Estimates, from a fitted model

For each compound: ML-estimated Young's modulus [GPa]; ML-estimated characteristic Debye temperature [K]; ML-estimated bulk modulus [gigapascals]
Ti5.008Ge0.0706Si2.2814Al0.64 (P63/mcm) | 224 545 130
Sr2NiMgGe2 | 73 270 51
Ba3P3N7 (P2/c) | 135 401 100
InFe3N | 243 422 180
O6SbSr2Yb | 179 426 140
YLuO3 (P-3m1) | 201 437 160
TiNb4ZrN4 | 363 550 250
Ti0.4W0.6C | 515 642 350
Sc0.7Zr0.3 | 80 318 64
GaCo3Ge | 201 413 170
Zr3V8O26 | 70 372 45
LaAl1.42Ni3.58 | 145 369 120
HfZrTaNbNiC5 | 372 547 260
Ca0.16Sr0.84Co1.9As2 | 97 268 64
Mn3Sc2O6 | 158 525 160
AuClH6N2 | 21.1 211 19
Fe0.93Ni0.07 | 187 433 150
Ti0.13Hf0.87B2 | 545 745 250
Ti0.65Ta0.11V0.24C0.25B0.75 (Fm-3m) | 435 779 220
GdP2C2 | 85 306 60
Hf8O7 | 295 411 220
Gd2Zr2Te7 | 58 189 40
P2S3 (diphosphorus trisulfide) | 27.0 226 14
Se2N2O | 20.3 177 14